Q: What does ML-r²SCAN+rVV10 give for a neutral Se vacancy in Ca2SiSe4 (Pnma) (Se-rich)?
A: The E_f is 3.1 eV.

Q: What does ML-r2SCAN meta-GGA give for Pb3Sc on amorphous ZrO2 with 7 O/nm² between them (remark: a learned potential made the glass)?
A: The rigid work of separation is 3.8 J/m^2.

Task: estimate the ML-r²SCAN+rVV10 with HSE06 band edges result for a LaPd3(110)/titanium dioxide (101) (I41/amd) stack (remark: this method failed a lab check).
Answer: electron barrier height 0.1 eV

Task: estimate the ML-r2SCAN meta-GGA result for largely disordered NiY on amorphous HfSiO4 (remark: a learned potential made the glass).
Answer: rigid work of separation 3.1 J/m^2

Task: estimate the ML-r2SCAN meta-GGA result for Y2MnAuC (P42/mnm).
Answer: E_form -0.6 eV atom⁻¹

Task: estimate the ML-r²SCAN+rVV10 result for amorphous Al35Hf31Ti29Sr5 oxide (remark: a learned potential made the glass).
Answer: formation energy -3.4 eV atom⁻¹

Task: estimate the ML-r²SCAN with HSE06 band edges result for antisite niobium on the lithium sublattice in Cs2RbLi2NbO5 (P-1, no. 2) (in the growth that favours it most) (remark: further charges may be stable).
Answer: defect formation energy with EF halfway between the VBM and CBM 1.9 eV

Q: What does ML-r2SCAN meta-GGA give for a film of PtSb on β-Ga2O3(100)?
A: The energy per unit interface area is 1.3 J/m^2.